ML-estimated thermal conductivity k [K3In2P3] = 2.24 W m⁻¹ K⁻¹
ML-estimated thermal conductivity k [Ca5SrO6] = 7.0 W m⁻¹ K⁻¹
ML-estimated thermal conductivity k [LaAl3O6] = 3.44 W m⁻¹ K⁻¹
ML-estimated thermal conductivity k [Ca0.75Ba0.25Zn2Sb2] = 1.11 W m⁻¹ K⁻¹
ML-estimated thermal conductivity k [Ni2Sc2Ge4O13] = 5.7 W m⁻¹ K⁻¹
ML-estimated thermal conductivity k [Ca4ErSc0.3B2.7O10] = 0.56 W m⁻¹ K⁻¹
ML-estimated thermal conductivity k [Cu3NbS3.7Se0.3] = 3.18 W m⁻¹ K⁻¹
ML-estimated thermal conductivity k [Ba0.04Sr0.96H2O2] = 1.09 W m⁻¹ K⁻¹